Machine-learning estimates, not calculations

diamond cubic Si in Fd-3m, Cr interstitial with the Fe_i defect as its nearest neighbour by ML-HSE06 (remark: shallow levels aren't counted) → +1/0 thermodynamic level (from VBM) 1.03 eV
beta-Ga2O3 in C2/m, nearest-neighbor pair of Si in place of one O atom and As on the O site by estimated HSE06 → binding energy (Fermi level at mid-gap) 1.83 eV
α-Al2O3, H_i-Li_i pair by ML-predicted HSE06 (remark: shallow levels aren't counted) → transition level above valence band (0/-2) 8.09 eV
zinc-blende AlAs in F-43m, N at an interstitial site immediately neighbouring the Be interstitial by estimated HSE06 → binding energy (positive if they attract) (Be_i(0) + N_i(-1) → Be_i–N_i(-1)) 0.86 eV